At the ML-r2SCAN+rVV10 level, Ga$_{2}$SiTe(110) (I$\bar{4}$2d) (from the bulk band edges) shows an ionization potential of 4.94 eV. At the ML-HSE06 level, KBa$_{8}$Ag$_{7}$Sb$_{8}$(11$\bar{2}$0) (P6$_{3}$mc) (from the bulk band edges) shows an ionization potential of 3.10 eV. According to ML-HSE06, zircon-type lutetium arsenate(100) (from the bulk band edges) has an ionization potential of 9.27 eV. According to ML-r²SCAN, Ga(SO$_{4}$)F(001) (P$\bar{1}$) (from the bulk band edges) has an ionization potential of 10.10 eV.